Surrogate-model predictions

Task: estimate the ML-r2SCAN+rVV10 result for SrHg(110)/RuO2(100).
Answer: ideal work of separation 2.59 J m⁻²

Task: estimate the ML-r2SCAN+rVV10 result for HoMg(100)/ThS2(100) (remark: this method failed a lab check: work of separation).
Answer: ideal work of separation 2.21 J m⁻²

Q: What does ML-r2SCAN+rVV10 give for Pd2Si(10-10)/LuN(100) (remark: this method failed a lab check: work of separation)?
A: The ideal work of separation is 2.45 J m⁻².

Task: estimate the ML-r2SCAN+rVV10 result for YAg(110)/SrTiO3(100) (remark: this method failed a lab check: work of separation).
Answer: ideal work of separation 2.64 J m⁻²